Estimates, from a fitted model

Columns: ML-estimated highest phonon frequency [cm-1]; ML-estimated bulk modulus [GPa]; ML-estimated Debye θ [kelvin]; ML-estimated shear modulus [gigapascals]
PtAgN2: 840 151 256 43.4
LiHCBrCl3: 1800 7.9 171 4.32
Na2MgSnTe4: 250 20.2 155 9.2
Na0.75Ti0.2604Si0.9709P0.0073C0.0097O4: 1200 46.9 445 23.9
MnRh2Se4: 250 87 225 30.2
NaFe(ZrO3)2: 740 157 537 73
Eu3Ag3H18C16: 2800 24.0 266 11.9
LiScMo2O8: 940 90 393 33.0
FeInF6: 620 19.0 333 27.6
Dy2Tc2Ag3N3O16: 1300 47.1 231 16.9
YIn3(BS3)4 (R32): 940 47.2 272 18.7
GaSi3PF12 (No. 11): 940 17.7 272 11.2
Rb2PdBr4: 240 12.1 131 6.4
GeNb4S8: 440 80 350 51
LiH4PO4: 3000 22.2 384 12.6
CoPd1.3Te0.7: 220 126 221 32.4